# A fitted model's guesses for real and hypothetical materials

compound, space group, functional, conduction spin splitting coefficient α [eV Å]
SrB2S4, R-3, ML-r²SCAN + spin-orbit coupling, 0.0000